Surrogate-model predictions for known or invented materials.

At the ML-r2SCAN+rVV10 level, a-In₂O₃-SnO₂-SiO₂ (25.6 mol% SnO₂ and 14.4 mol% SiO₂, balance In₂O₃) (remark: a learned potential made the glass) shows a modulus of elasticity of 107 GPa.
According to ML-r2SCAN, the antiperovskite Gd₃AlC(211) surface has a vacuum work function of 2.7 eV.